ML estimates for known or invented materials (not simulated directly)

an ML model of a dielectric-dependent hybrid + SOC run on β-AlₓIn₁₋ₓGaO₃ (x = 0.75)/β-(AlₓGa₁₋ₓ)₂O₃ (x = 0.375) heterojunction on β-Al₀.₇₅In₀.₂₅GaO₃(001) (remark: this method failed a lab check) finished: CBM of the second layer relative to the first layer = 0.19 eV
an ML model of a dielectric-dependent hybrid + SOC run on PbSnO₃/BaₓPb₁₋ₓTiO₃ (x = 0.5) heterojunction on LaAl₀.₇₅Ga₀.₂₅O₃(001) (remark: this method failed a lab check) finished: CBM of the second layer relative to the first layer = -0.35 eV
an ML model of a dielectric-dependent hybrid + SOC run on SrTiO3/BiAlxSc1−xO3 (x = 0.25) heterojunction, coherently strained to (001)-oriented NdGaO3 (remark: this method failed a lab check) finished: CBM of the second layer relative to the first layer = 0.67 eV
an ML model of a dielectric-dependent hybrid + SOC run on β-Al0.25In0.5Ga1.25O3/β-Ga2O3 on β-AlGaO3(001) (remark: this method failed a lab check) finished: CBM of the second layer relative to the first layer = 0.30 eV